{"formula": "Rb3KS2", "sg": "P-4m2", "xc": "ML-r²SCAN+rVV10", "hole mass [m₀]": 5.1}
{"formula": "LuMnPb₂", "sg": "Pbam", "xc": "ML-r2SCAN", "formation energy per atom [eV atom⁻¹]": -0.23}
{"formula": "Sc₂CrO₆", "sg": "C2/c", "case": "(100) facet", "xc": "ML-BEEF-vdW, on RPBE's structures", "energy of adsorption E_ad of hydrogen at the BEEF-vdW level [eV]": -1.32}
{"formula": "PrFeCo3B4", "sg": "P-6", "case": "(11-20) surface", "xc": "ML-LDA", "specific surface energy [J m-2]": 2.56}
{"formula": "Sr₂MgCo₂Zn", "sg": "Ibam", "xc": "ML-r2SCAN", "free-carrier plasma frequency [eV]": 2.00}
{"formula": "SiC", "sg": "R3m", "case": "Al on Si's site", "xc": "ML-DD-RSH-CAM", "remark": "further charges may be stable", "(0/−1) CTL above the VBM [eV]": 0.52}
{"formula": "Hf", "sg": "P6/mmm", "case": "dilute Sc solute", "xc": "ML-r2SCAN", "heat of solution with respect to the pure elemental solute [eV]": 0.03}
{"formula": "Mg₃TeSe₂", "sg": "Cc", "case": "Seᵢ, at the allowed chemical potentials that minimize its formation energy", "xc": "ML-r²SCAN+rVV10 with HSE06 band edges", "remark": "further charges may be stable", "formation energy with the Fermi level at midgap [eV]": 2.31}